Estimates for ideal, clean interfaces

Task: estimate the surrogate r2SCAN+rVV10 result for the Zr3O(11-23) [R-3c]/GaAs(110) [F-43m] interface (remark: this method failed a lab check: work of separation).
Answer: separation work 2.41 J/m²

Q: What does surrogate r2SCAN+rVV10 give for the PtCoO2(01-12) [R-3m]/MgB7(010) [Imma] interface (remark: this method failed a lab check: work of separation)?
A: The separation work is 2.51 J/m².

Q: What does surrogate r2SCAN+rVV10 give for P213 PtAl(100) on Fm-3m Rh(111)?
A: The separation work is 3.67 J/m².

Q: What does surrogate r2SCAN+rVV10 give for Pm-3m BaNbO3(100) on Pm-3m KTaO3(100) (remark: this method failed a lab check: work of separation)?
A: The separation work is 1.36 J/m².

Task: estimate the surrogate r2SCAN+rVV10 result for the Sb(0001) [R-3m]/Cu2CdSiTe4(110) [I-42m] interface (remark: this method failed a lab check: work of separation).
Answer: separation work 0.35 J/m²

Task: estimate the surrogate r2SCAN+rVV10 result for C2/m Pt3Si(110) on P42/mnm IrO2(101).
Answer: separation work 2.78 J/m²

Q: What does surrogate r2SCAN+rVV10 give for the ZrRh3(111) [Pm-3m]/Ba3V2O8(0001) [R-3m] interface (remark: this method failed a lab check: work of separation)?
A: The separation work is 1.17 J/m².

Q: What does surrogate r2SCAN+rVV10 give for Pnma IrGe(001) on Fddd Ag2SO4(111) (remark: this method failed a lab check: work of separation)?
A: The separation work is 1.43 J/m².

Q: What does surrogate r2SCAN+rVV10 give for Al3Sc(111) on HfO2(001) (tetragonal zirconia structure) (remark: this method failed a lab check: a work of adhesion's change between two substrates)?
A: The ideal work of separation (W_sep) is 1.27 J/m².

Q: What does surrogate r2SCAN+rVV10 give for Cmcm SnSe(111) on F-43m ZnTe(110)?
A: The separation work is 0.37 J/m².

Task: estimate the surrogate r2SCAN+rVV10 result for Pnnm PtGe2(010) on P63/m PrBr3(10-10) (remark: this method failed a lab check: work of separation).
Answer: separation work 0.3 J/m²

Q: What does surrogate r2SCAN+rVV10 give for the YbHg(111) [Pm-3m]/SrCl2(111) [Fm-3m] interface (remark: this method failed a lab check: work of separation)?
A: The separation work is 0.42 J/m².

Task: estimate the surrogate r2SCAN+rVV10 result for the NbSe3(001) [P21/m]/Pt2Ge(10-10) [P-62m] interface.
Answer: separation work 1.16 J/m²

Q: What does surrogate r2SCAN+rVV10 give for the C(111) [Fd-3m]/MgI2(01-11) [P-3m1] interface?
A: The separation work is 0.72 J/m².

Q: What does surrogate r2SCAN+rVV10 give for the Ta4N5(001) [I4/m]/V3Sb(100) [Pm-3n] interface?
A: The separation work is 3.29 J/m².

Task: estimate the surrogate r2SCAN+rVV10 result for the Ca4As2O(101) [I4/mmm]/CaCd2As2(10-11) [P-3m1] interface.
Answer: separation work 1.37 J/m²

Q: What does surrogate r2SCAN+rVV10 give for Pnnm Ti2Se(010) on P63/mmc AuSn(10-10)?
A: The separation work is 2.17 J/m².

Task: estimate the surrogate r2SCAN+rVV10 result for the Fe(110) [Im-3m]/LaMg2(100) [Fd-3m] interface.
Answer: separation work 2.75 J/m²

Task: estimate the surrogate r2SCAN+rVV10 result for the Ta2Se3(10-1) [P21/m]/CdF2(111) [Fm-3m] interface (remark: this method failed a lab check: work of separation).
Answer: separation work 0.73 J/m²

Q: What does surrogate r2SCAN+rVV10 give for the YPt3(100) [Pm-3m]/Ta2B(211) [I4/mcm] interface?
A: The separation work is 5.14 J/m².

Q: What does surrogate r2SCAN+rVV10 give for Ce(111) on KCl(110) (rock salt type) (remark: this method failed a lab check: a work of adhesion's change between two substrates)?
A: The ideal work of separation (W_sep) is 0.6 J/m².

Task: estimate the surrogate r2SCAN+rVV10 result for the FeP2(010) [Pnnm]/BaCu2Se2(001) [Pnma] interface.
Answer: separation work 1.44 J/m²

Q: What does surrogate r2SCAN+rVV10 give for the BaNbO3(100) [Pm-3m]/TiC(100) [Fm-3m] interface?
A: The separation work is 1.95 J/m².

Task: estimate the surrogate r2SCAN+rVV10 result for the MoGe2(100) [Pnma]/KCl(100) [Fm-3m] interface (remark: this method failed a lab check: work of separation).
Answer: separation work 0.34 J/m²